Surrogate-model predictions

Crystal, Case, Functional, Binding energy (positive if they attract) (Ga_Si(-1) + N_i(+1) → Ga_Si–N_i(0)) [eV]
diamond cubic Si, N(i)–Ga(Si) center, ML-predicted HSE06, 0.93